Estimates, from a fitted model

Columns: ML-estimated highest Γ-point phonon frequency [cm⁻¹]; ML-estimated heat of formation [eV atom⁻¹]; ML-estimated mean atomic volume [Å³]; ML-estimated Young modulus [GPa]
Mg0.1Zn0.9S 370 -1.11 20 82
Fe2PdZr4Se12 266 -1.10 23 54
RbSi2Au 531 -0.12 28 44.7
Zn2GeSi0.94Mo0.06N4 904 -0.69 10.9 270
I2Nb6O19 951 -2.33 14.0 117
CeSmO3 503 -3.81 15.4 157
TaTiS4 399 -1.30 19.5 72
Cd2TiO4 711 -2.19 12.4 124
Sr(HO)2 3942 -2.01 12.0 48.4
Tb2CaSnO6 664 -3.25 13.4 183
P63 La3FeNiTe7 204 -1.19 29 57
Hf0.26Zr0.74SiO4 1021 -3.53 11.0 273
P-3m1 CdPd2Se3 230 -0.42 21 58
TaSbS4 420 -0.68 22 52
RbCr3.68S0.32O8 916 -2.19 12.0 136
AgLa2S3Br 302 -1.96 25 65
DyLaCu4 195 -0.23 19.2 53
Mg2As0.23P1.77O7 1225 -2.82 11.0 160
Au3N 533 0.48 18.4 74
Hf0.13Zr0.87SiO4 1014 -3.53 10.9 273
NCPt 2265 0.29 14.0 112
CsKCl2 144 -2.28 35 21.8
Sb3O5 729 -1.49 16.2 57
F 1108 -0.22 15.2 8.9
Li9N0.52S3.48 534 -1.28 13.9 80
Ga3Fe3SnGe6S22 457 -0.60 22 50.0
Ge4Ag10O13 771 -0.94 14.3 42.4
HoH0.62O1.38 1224 -3.12 11.9 183
Ti(WS4)2 544 -0.68 25 36.6
BaRh6 251 -0.05 17.1 199
Rb10CaPt3Br18 225 -1.57 36 16.1
Fm-3m K2NaIn0.97La0.03F6 533 -3.02 15.7 54